{"compound": "SrBaSb2O4F2", "space_group": "P2_1/c, No. 14", "method": "ML-r²SCAN", "hole mass [m_e]": 2.25}